Machine-learned estimates follow: all values approximate what the named method would give, and none is a calculation or measurement. Some random noise has been added.

In surrogate hybrid DFT (HSE06), the E_bind for neutral defects (positive means attraction) associated with the complex formed by a substitutional Ni dopant and a substitutional Cl dopant (Ni_Ge–Cl_Ge) in diamond-cubic germanium (No. 227) is 1.5 eV.
Entry for the defect in germanium made by adding one aluminum atom in an interstitial position to a vacancy whose nearest neighbours include one Te: surrogate hybrid DFT (HSE06) neutral-interstitial binding energy = about 4.6 eV.
Surrogate hybrid DFT (HSE06) | a vacant site bordered by one Mg and three Ga in substitutional positions in germanium | cluster binding energy (isolated neutral vacancy and dopants minus the neutral cluster) | 3.50 eV
Property: trapping energy (energy released when the neutral cluster binds one more neutral interstitial); system: an interstitial iron atom attached to the vacancy-centred B4V cluster in diamond cubic Si (Fd-3m); surrogate hybrid DFT (HSE06) value: 2.1 eV.
The surrogate hybrid DFT (HSE06) prediction for the pairing energy (neutral defects, > 0 is attractive) of the (Ti(Si) + Ba(Si)) complex in Si is about 2.4 eV.
Note on a zinc interstitial neighboring a titanium substitutional in diamond cubic elemental silicon (Fd-3m, No. 227): pairing energy (neutral pair from neutral constituents, energy released on pairing) with surrogate hybrid DFT (HSE06) is 3.4 eV.
For N on Ge's site next to Pd on Ge's site in diamond-cubic Ge (Fd-3m), the binding energy (positive if they attract) (between neutral defects) at the surrogate hybrid DFT (HSE06) level of theory is 1.7 eV.
Method: surrogate hybrid DFT (HSE06); property: binding energy of the complex (neutral pair from neutral constituents, positive if bound); structure: a nearest-neighbor Te_Ge–Cl_Ge pair in diamond-cubic Ge; value: about 1.7 eV.
For the stepwise interstitial binding energy for interstitial hydrogen added to a dopant-vacancy complex of composition C2V in diamond-cubic Ge (Fd-3m) (remark: all defects neutral), the surrogate hybrid DFT (HSE06) value is 3.3 eV.
[surrogate hybrid DFT (HSE06)] The binding energy (positive if they attract) (between neutral defects) for the sulfur–iron complex (Sᵢ–Fe(Ge)) in Ge is 1.0 eV.
In this work, the pair binding energy (neutral defects, energy cost of separating the pair) for a pair made of substitutional ruthenium on the silicon site and substitutional copper on the silicon site in zincblende SiGe (chemically ordered alloy) at the surrogate hybrid DFT (HSE06) level is 0.4 eV.
For the Ge(Si)–N(Si) complex in Si-I, we find the surrogate hybrid DFT (HSE06) binding energy of the complex (isolated defects minus complex) for neutral defects to be 0.4 eV.
Within surrogate hybrid DFT (HSE06), the binding energy (energy cost of separating the pair) for neutral pair from neutral constituents for Mg on Ge's site next to Ta on Ge's site in zinc-blende SiGe (F-43m, an ordered alloy) comes to 1.1 eV.
